Neural-network predictions for possibly hypothetical materials

We ran ML-DFT-r2SCAN on hexagonal Y<sub>3</sub>NiPt<sub>2</sub>Sn<sub>3</sub> [P-62m, No. 189] and found that its interband ε<sub>2</sub> at 1.25 eV is 32.3.
When tetragonal La<sub>5</sub>RhCu<sub>4</sub> [P4/mmm, No. 123] is calculated with ML-DFT-r2SCAN, the interband ε<sub>2</sub> at 1.25 eV is 16.5.
We ran ML-DFT-r2SCAN on tetragonal PrPaPO [P4/nmm, No. 129] and found that its interband ε<sub>2</sub> at 1.25 eV is 9.2.
When GeIn3 [Pm-3m] is calculated with ML-DFT-r2SCAN, the interband ε<sub>2</sub> at 1.25 eV is 42.9.
When hexagonal PtAgSn [P6<sub>3</sub>/mmc, No. 194] is calculated with ML-DFT-r2SCAN, the interband ε<sub>2</sub> at 1.25 eV is 18.7.
We ran ML-DFT-r2SCAN on orthorhombic LaAlCu<sub>4</sub>Ni<sub>10</sub>Pt<sub>14</sub> [Cmmm, No. 65] and found that its interband ε<sub>2</sub> at 1.25 eV is 38.8.
When tetragonal AlZr<sub>2</sub>Pt<sub>3</sub> [P4/mmm, No. 123] is calculated with ML-DFT-r2SCAN, the interband ε<sub>2</sub> at 1.25 eV is 29.3.
We ran ML-DFT-r2SCAN on trigonal divanadium carbide (V<sub>2</sub>C) [P-3m1, No. 164] and found that its interband ε<sub>2</sub> at 1.25 eV is 34.8.
We ran ML-DFT-r2SCAN on rhombohedral Ta<sub>3</sub>Al<sub>3</sub>Fe<sub>3</sub>B<sub>6</sub>Mo<sub>10</sub> [R3m, No. 160] and found that its interband ε<sub>2</sub> at 1.25 eV is 39.9.
When tetragonal Gd<sub>3</sub>Al<sub>2</sub>P<sub>2</sub>As<sub>4</sub> [I4/mmm, No. 139] is calculated with ML-DFT-r2SCAN, the interband ε<sub>2</sub> at 1.25 eV is 9.5.
We ran ML-DFT-r2SCAN on UAs [Pm-3m] and found that its interband ε<sub>2</sub> at 1.25 eV is 18.6.
We ran ML-DFT-r2SCAN on Ba2AgZn4Sr3 [P-4m2] and found that its interband ε<sub>2</sub> at 1.25 eV is 21.2.
When hexagonal PrNi<sub>5</sub>Sn [P6<sub>3</sub>/mmc, No. 194] is calculated with ML-DFT-r2SCAN, the interband ε<sub>2</sub> at 1.25 eV is 37.5.
When monoclinic silver tellurate (Ag<sub>2</sub>TeO<sub>4</sub>) [C2/m, No. 12] is calculated with ML-DFT-r2SCAN, the interband ε<sub>2</sub> at 1.25 eV is 1.72.
When Sr6Cu23Rh [Fm-3m] is calculated with ML-DFT-r2SCAN, the interband ε<sub>2</sub> at 1.25 eV is 23.1.
When monoclinic Sr<sub>3</sub>Ag<sub>2</sub>SbWO<sub>5</sub> [P2<sub>1</sub>/m, No. 11] is calculated with ML-DFT-r2SCAN, the interband ε<sub>2</sub> at 1.25 eV is 2.51.
We ran ML-DFT-r2SCAN on cubic PdBi<sub>2</sub> [Pa-3, No. 205] and found that its interband ε<sub>2</sub> at 1.25 eV is 49.8.
When tetragonal CaCuRh<sub>5</sub> [P4/mmm, No. 123] is calculated with ML-DFT-r2SCAN, the interband ε<sub>2</sub> at 1.25 eV is 47.6.
We ran ML-DFT-r2SCAN on orthorhombic Y<sub>3</sub>Ni<sub>4</sub>Ga<sub>4</sub> [Immm, No. 71] and found that its interband ε<sub>2</sub> at 1.25 eV is 27.6.
When ScHf3Zr2Hg6 [C2/m] is calculated with ML-DFT-r2SCAN, the interband ε<sub>2</sub> at 1.25 eV is 23.3.
We ran ML-DFT-r2SCAN on TiNbZnSi [Pmmm] and found that its interband ε<sub>2</sub> at 1.25 eV is 25.7.
When cubic TiRhPtCu [F-43m, No. 216] is calculated with ML-DFT-r2SCAN, the interband ε<sub>2</sub> at 1.25 eV is 33.9.
When orthorhombic YMg<sub>5</sub>Ca [Cmcm, No. 63] is calculated with ML-DFT-r2SCAN, the interband ε<sub>2</sub> at 1.25 eV is 31.4.
We ran ML-DFT-r2SCAN on hexagonal BaPd<sub>6</sub>Sb<sub>4</sub> [P-6m2, No. 187] and found that its interband ε<sub>2</sub> at 1.25 eV is 24.1.
We ran ML-DFT-r2SCAN on rhombohedral Zn<sub>6</sub>Si<sub>2</sub>As<sub>4</sub>Pd<sub>9</sub> [R-3m, No. 166] and found that its interband ε<sub>2</sub> at 1.25 eV is 28.6.
When Rh4SiB [Pnma] is calculated with ML-DFT-r2SCAN, the interband ε<sub>2</sub> at 1.25 eV is 36.9.
When triclinic Ca<sub>5</sub>Ni [P-1, No. 2] is calculated with ML-DFT-r2SCAN, the interband ε<sub>2</sub> at 1.25 eV is 16.8.
We ran ML-DFT-r2SCAN on tetragonal VCuGaGe [P4/nmm, No. 129] and found that its interband ε<sub>2</sub> at 1.25 eV is 24.3.
When tetragonal Y<sub>2</sub>Rh<sub>3</sub>IrGe<sub>4</sub> [P-4m2, No. 115] is calculated with ML-DFT-r2SCAN, the interband ε<sub>2</sub> at 1.25 eV is 23.2.
We ran ML-DFT-r2SCAN on V2Ni3Rh3 [Pmmm] and found that its interband ε<sub>2</sub> at 1.25 eV is 65.
When rhombohedral Sc<sub>4</sub>Co<sub>2</sub>Pd [R-3m, No. 166] is calculated with ML-DFT-r2SCAN, the interband ε<sub>2</sub> at 1.25 eV is 29.5.
We ran ML-DFT-r2SCAN on orthorhombic V<sub>4</sub>Co<sub>8</sub>IrRh<sub>3</sub> [Fddd, No. 70] and found that its interband ε<sub>2</sub> at 1.25 eV is 55.3.